# ML estimates for known or invented materials (not first-principles results)

According to ML-r2SCAN+rVV10 with HSE06 band edges, the Ni (111)/monazite-structured LaPO<sub>4</sub> (001) interface has a φ<sub>Bn</sub> of 3.30 eV.

According to ML-r2SCAN+rVV10 with HSE06 band edges, the Ru (0001)/scheelite-structured LiYF<sub>4</sub> (101) interface has a φ<sub>Bn</sub> of 4.27 eV.

At the ML-r2SCAN+rVV10 with HSE06 band edges level, the Cu (001)/orthorhombic perovskite-structured LaScO<sub>3</sub> (100) interface shows a φ<sub>Bn</sub> of 2.28 eV.

At the ML-r2SCAN+rVV10 with HSE06 band edges level, the Ta (110)/X2 oxyorthosilicate-structured Y<sub>2</sub>SiO<sub>5</sub> (−111) interface shows a φ<sub>Bn</sub> of 2.30 eV.

According to ML-r2SCAN+rVV10 with HSE06 band edges, Ir(111) on Si-ended La2SiO5(010) (X1 oxyorthosilicate structure) has a φ<sub>Bn</sub> of 2.89 eV.

At the ML-r2SCAN+rVV10 with HSE06 band edges level, the Cu (001)/cubic perovskite-structured KTaO<sub>3</sub> (110) interface shows a φ<sub>Bn</sub> of -0.38 eV.

According to ML-r2SCAN+rVV10 with HSE06 band edges, the Ce (111)/HfO<sub>2</sub> (001) (baddeleyite type) interface has a φ<sub>Bn</sub> of 1.16 eV.

According to ML-r2SCAN+rVV10 with HSE06 band edges, the Pt<sub>3</sub>Sn (111)/lithium niobate-structured LiNbO<sub>3</sub> (11−20) interface has a φ<sub>Bn</sub> of 1.22 eV.

At the ML-r2SCAN+rVV10 with HSE06 band edges level, the Au (111)/fluorite-structured CaF<sub>2</sub> (111) interface shows a φ<sub>Bn</sub> of 4.79 eV.

According to ML-r2SCAN+rVV10 with HSE06 band edges, the Pt (001)/fluorite-structured SrF<sub>2</sub> (111) interface has a φ<sub>Bn</sub> of 4.63 eV.

At the ML-r2SCAN+rVV10 with HSE06 band edges level, the Ga (010)/rock salt-structured LiF (001) interface shows a φ<sub>Bn</sub> of 6.44 eV.

According to ML-r2SCAN+rVV10 with HSE06 band edges, the K (110)/monazite-structured LaPO<sub>4</sub> (010) interface has a φ<sub>Bn</sub> of 1.87 eV.

At the ML-r2SCAN+rVV10 with HSE06 band edges level, Zr(0001) on La2SiO5(100) (X1 oxyorthosilicate structure) shows a φ<sub>Bn</sub> of 1.62 eV.

At the ML-r2SCAN+rVV10 with HSE06 band edges level, the NiAl (110)/TiO<sub>2</sub> (110) (rutile type) interface shows a φ<sub>Bn</sub> of 0.35 eV.

At the ML-r2SCAN+rVV10 with HSE06 band edges level, Mg(0001) on NaTaO3(001) (orthorhombic perovskite structure) shows a φ<sub>Bn</sub> of -0.16 eV.

At the ML-r2SCAN+rVV10 with HSE06 band edges level, the Fe (110)/scheelite-structured BaWO<sub>4</sub> (001) interface shows a φ<sub>Bn</sub> of 1.76 eV.

According to ML-r2SCAN+rVV10 with HSE06 band edges, the Cu (111)/Ga<sub>2</sub>O<sub>3</sub> (100) (β-gallia type) interface has a φ<sub>Bn</sub> of 0.60 eV.

At the ML-r2SCAN+rVV10 with HSE06 band edges level, the Al<sub>3</sub>Sc (111)/La-terminated X1 oxyorthosilicate-structured La<sub>2</sub>SiO<sub>5</sub> (010) interface shows a φ<sub>Bn</sub> of 1.82 eV.

At the ML-r2SCAN+rVV10 with HSE06 band edges level, CuZn(110) on SrF2(111) (fluorite structure) shows a φ<sub>Bn</sub> of 3.59 eV.

According to ML-r2SCAN+rVV10 with HSE06 band edges, Tl(0001) on Na2O(110) (antifluorite structure) has a φ<sub>Bn</sub> of 0.80 eV.

According to ML-r2SCAN+rVV10 with HSE06 band edges, the La (001)/monoclinic tungsten trioxide-structured WO<sub>3</sub> (001) interface has a φ<sub>Bn</sub> of 0.04 eV.

At the ML-r2SCAN+rVV10 with HSE06 band edges level, the Au (001)/molybdite-structured MoO<sub>3</sub> (100) interface shows a φ<sub>Bn</sub> of 0.41 eV.

According to ML-r2SCAN+rVV10 with HSE06 band edges, K(110) on MgAl2O4(001) (spinel structure) has a φ<sub>Bn</sub> of 1.53 eV.

According to ML-r2SCAN+rVV10 with HSE06 band edges, the Pd (111)/pseudobrookite-structured Ta<sub>3</sub>N<sub>5</sub> (110) interface has a φ<sub>Bn</sub> of 0.81 eV.

According to ML-r2SCAN+rVV10 with HSE06 band edges, the Nb (110)/thortveitite-structured Sc<sub>2</sub>Si<sub>2</sub>O<sub>7</sub> (110) interface has a φ<sub>Bn</sub> of 1.55 eV.

According to ML-r2SCAN+rVV10 with HSE06 band edges, the Sn (100)/berlinite-structured GaPO<sub>4</sub> (01−12) interface has a φ<sub>Bn</sub> of 2.42 eV.

At the ML-r2SCAN+rVV10 with HSE06 band edges level, the Al (111)/bixbyite-structured Sc<sub>2</sub>O<sub>3</sub> (110) interface shows a φ<sub>Bn</sub> of 1.45 eV.

According to ML-r2SCAN+rVV10 with HSE06 band edges, Al3Sc(111) on HfSiO4(101) (zircon structure) has a φ<sub>Bn</sub> of 2.88 eV.

At the ML-r2SCAN+rVV10 with HSE06 band edges level, the CuAu (101)/Ca-terminated orthorhombic perovskite-structured CaZrO<sub>3</sub> (010) interface shows a φ<sub>Bn</sub> of 2.45 eV.

According to ML-r2SCAN+rVV10 with HSE06 band edges, the Au (001)/wurtzite-structured AlN (11−20) interface has a φ<sub>Bn</sub> of 3.32 eV.

At the ML-r2SCAN+rVV10 with HSE06 band edges level, Ni(001) on TiO2-ended SrTiO3(001) (cubic perovskite structure) shows a φ<sub>Bn</sub> of 0.38 eV.

According to ML-r2SCAN+rVV10 with HSE06 band edges, Pb(001) on LaInO3(010) (orthorhombic perovskite structure) has a φ<sub>Bn</sub> of 1.59 eV.